Surrogate-model predictions

1. HfB$_{12}$ (110) (Fm$\bar{3}$m) on a C (100) (Fd$\bar{3}$m) substrate: ML-predicted r2SCAN+rVV10 (remark: this method failed a lab check: work of separation) work of interfacial separation 6.05 J/m²
2. Fd-3m YIr2(100) on P63/mmc Li3As(0001): ML-predicted r2SCAN+rVV10 (remark: this method failed a lab check: work of separation) work of interfacial separation 1.78 J/m²
3. I41md TaP(101) on P6/mmm TiB2(10-12): ML-predicted r2SCAN+rVV10 work of interfacial separation 3.25 J/m²
4. P4/nmm InBi(001) on Pnma GeS(001): ML-predicted r2SCAN+rVV10 (remark: this method failed a lab check: work of separation) work of interfacial separation 0.3 J/m²
5. Ca (111) (Fm$\bar{3}$m) on a Pb (100) (Fm$\bar{3}$m) substrate: ML-predicted r2SCAN+rVV10 work of interfacial separation 1.37 J/m²
6. Ni$_{3}$Ge (100) (Pm$\bar{3}$m) on a MgAl$_{2}$O$_{4}$ (100) (Fd$\bar{3}$m) substrate: ML-predicted r2SCAN+rVV10 (remark: this method failed a lab check: work of separation) work of interfacial separation 1.97 J/m²
7. Cu$_{3}$Sn (100) (Pmmn) on a CoSi$_{2}$ (111) (Fm$\bar{3}$m) substrate: ML-predicted r2SCAN+rVV10 work of interfacial separation 2.4 J/m²
8. YSi$_{2}$ (101) (I4$_{1}$/amd) on a Ba$_{2}$NF (10$\bar{1}$4) (R$\bar{3}$m) substrate: ML-predicted r2SCAN+rVV10 (remark: this method failed a lab check: work of separation) work of interfacial separation 1.27 J/m²
9. V$_{8}$N (100) (P4$_{2}$/mnm) on a GaSb (110) (F$\bar{4}$3m) substrate: ML-predicted r2SCAN+rVV10 (remark: this method failed a lab check: work of separation) work of interfacial separation 2.98 J/m²
10. TiSi$_{2}$ (111) (Fddd) on a V$_{3}$B$_{2}$ (100) (P4/mbm) substrate: ML-predicted r2SCAN+rVV10 work of interfacial separation 4.57 J/m²
11. Hf$_{2}$Si (211) (I4/mcm) on a Ni$_{2}$B (110) (I4/mcm) substrate: ML-predicted r2SCAN+rVV10 work of interfacial separation 4.62 J/m²
12. Pm-3m YPd3(100) on I41/amd Sn(110): ML-predicted r2SCAN+rVV10 work of interfacial separation 3.01 J/m²
13. ThN (100) (Fm$\bar{3}$m) on a TaON (100) (P2$_{1}$/c) substrate: ML-predicted r2SCAN+rVV10 (remark: this method failed a lab check: work of separation) work of interfacial separation 2.97 J/m²
14. I4/mmm WSi2(110) on P6/mmm TaB2(10-11): ML-predicted r2SCAN+rVV10 work of interfacial separation 3.14 J/m²
15. Co$_{2}$MnGe (110) (Fm$\bar{3}$m) on a ScSe (100) (Fm$\bar{3}$m) substrate: ML-predicted r2SCAN+rVV10 work of interfacial separation 2.1 J/m²
16. P63/mmc Ti2AlC(0001) on P-31c Ti3O(10-11): ML-predicted r2SCAN+rVV10 work of interfacial separation 3.66 J/m²